{"compound": "Au₂Hf₈C₃N₃", "space_group": "P3̄m1", "method": "ML-DFT (r2SCAN)", "interband contribution to ε2 at 0.5 eV": 63}